Surrogate-model predictions

Q: What does ML-estimated HSE06 give for Ga on Zr's site next to Mo on Zr's site in monoclinic ZrO2 in P21/c?
A: The binding energy of the -3 complex is -0.05 eV.

Q: What does ML-predicted HSE06 give for a nearest-neighbor pair of Sr on the La site and Ag replacing an Al atom in rhombohedral LaAlO3 in R-3c?
A: The charge-neutral pair binding energy is 0.54 eV.